Output of a DFT surrogate (not first-principles results).

ML-r2SCAN run on Ti-Cr-Rh compound Ti8Cr7Rh4 (space group P31m, No. 157) finished: interband ε2 at 1 eV = 47.3
ML-r2SCAN run on Ge4ZnSnSb2 (space group P-62m, No. 189) finished: minimum Drude plasma frequency over polarization directions = 1.17 eV
ML-r²SCAN+U and HSE06 run on Sr2V2O7 (strontium vanadium oxide) (space group Fd-3m, No. 227) finished: intensity of the strongest IR band = 9191 km/mol
ML-r2SCAN run on Zr-Au-Ag compound Zr6AuAg (space group I4/mmm, No. 139) finished: interband ε2 at 2 eV = 23.6
ML-r²SCAN + spin-orbit coupling run on Cd6TeSe5 (space group P3m1, No. 156) finished: band gap Eg including spin-orbit coupling (r2SCAN) = 0.49 eV
ML-r²SCAN+rVV10 run on Mg(0001) coating on LaScO3(100) (orthorhombic perovskite type) (remark: this method failed a lab check) finished: equilibrium wetting angle θeq = 61 °
ML-r²SCAN+rVV10 run on Gd7Mg6Be51Co3 (space group P4/mmm) finished: volume per atom = 11.2 Å³/atom
ML-r²SCAN+U+rVV10 shifted to the HSE06 gap run on RbFe2CaBr8 (rubidium iron calcium bromide) (space group P1, No. 1) finished: real part of the complex refractive index at 589 nm = 1.92